Machine-learning estimates, not calculations

CuSbS<sub>2</sub>(001)/RbGeI<sub>3</sub>(100); ML-estimated r²SCAN+rVV10; work of separation per unit area 0.31 J/m^2
LuPd(110)/Zr<sub>3</sub>Te(110); ML-estimated r²SCAN+rVV10; work of separation per unit area 2.86 J/m^2
MoSi<sub>2</sub>(110)/Y<sub>2</sub>BiO<sub>2</sub>(001); ML-estimated r²SCAN+rVV10; work of separation per unit area 2.68 J/m^2
CoSi<sub>2</sub>(110)/V(100); ML-estimated r²SCAN+rVV10; work of separation per unit area 4.03 J/m^2
NiSi<sub>2</sub>(110)/MgH<sub>2</sub>(110); ML-estimated r²SCAN+rVV10 (remark: this method failed a lab check: work of separation); work of separation per unit area 0.78 J/m^2
Re(10-11)/Ti<sub>2</sub>AlN(0001); ML-estimated r²SCAN+rVV10; work of separation per unit area 6.03 J/m^2
bcc W(111)/LaRu<sub>2</sub>(100); ML-estimated r²SCAN+rVV10; work of separation per unit area 4.86 J/m^2
Ga(010)/KBr(001) stack; ML-estimated r²SCAN+rVV10 (remark: this method failed a lab check: a work of adhesion's change between two substrates); interface separation energy 0.33 J/m^2
ScPd<sub>3</sub>(111)/Bi<sub>2</sub>Te<sub>2</sub>Se(0001); ML-estimated r²SCAN+rVV10 (remark: this method failed a lab check: work of separation); work of separation per unit area 1.34 J/m^2
PtGe(001)/cubic C(110); ML-estimated r²SCAN+rVV10 (remark: this method failed a lab check: work of separation); work of separation per unit area 2.88 J/m^2
LaPd<sub>3</sub>(110)/WTe<sub>2</sub>(001); ML-estimated r²SCAN+rVV10; work of separation per unit area 1.34 J/m^2
NdZn(110)/Ni<sub>3</sub>P(100); ML-estimated r²SCAN+rVV10; work of separation per unit area 3.05 J/m^2